These calculated values have been blurred a little, so none is exact

{"formula": "wurtzite AlN", "sg": "P63mc", "case": "Be on Al's site next to a vacancy of Al", "xc": "approximate HSE06", "remark": "Be_Al–v_Al(+2) can rearrange into a lower defect; the host may rearrange around Be_Al–v_Al(+2); Be_Al–v_Al(+1) can rearrange into a lower defect; the host may rearrange around Be_Al–v_Al(+1); Be_Al–v_Al can rearrange into a lower defect", "(+2/+1) charge transition level above the VBM [eV]": 0.9}
{"formula": "IGZO", "sg": "P2/m", "case": "O_i–Al_Zn pair, ordered alloy structure", "xc": "approximate HSE06", "(+1/-1) charge transition level above the VBM [eV]": 1.88}